double-layer CoTeHO3 was studied in ML-r²SCAN+rVV10 (remark: this method failed a lab check), where its work of separation equals 0.413 J/m².
CsRb2MgV2F9 (Pm-3m) was studied in ML-r²SCAN+U and HSE06, where its high-frequency dielectric constant equals 2.31.
Si with an a-B0.7In0.3O1.5 overlayer was studied in ML-r²SCAN with hybrid band edges (remark: a learned potential made the glass; this method failed a lab check), where its conduction-band offset ΔEc (insulator minus the semiconductor) equals 0.69 eV.
1L-GeSe in contact with Sn(101) was studied in ML-r²SCAN+rVV10, where its unrelaxed interfacial cleavage energy equals 0.51 J/m².
largely disordered LaMo on amorphous HfO2 was studied in ML-r2SCAN meta-GGA (remark: a learned potential made the glass), where its work of separation with slabs frozen at the interface geometry equals 3.43 J/m².
Cmcm Pd3Te2(010) on Pnma GdScO3(100) was studied in ML-r²SCAN+rVV10 with HSE06 band edges (remark: this method failed a lab check; 4f levels left out), where its n-type Schottky barrier height equals 3.36 eV.
monolayer PtTe2 on Y(0001) was studied in ML-r²SCAN+rVV10 with HSE06 band edges (remark: this method failed a lab check), where its n-type Schottky barrier height equals 0.98 eV.
A vacancy on the Sr sublattice (V_Sr) in delta-strontium metasilicate was studied in ML-HSE06 hybrid DFT (remark: further charges may be stable), where its E(+/0) - E_VBM equals 0.46 eV.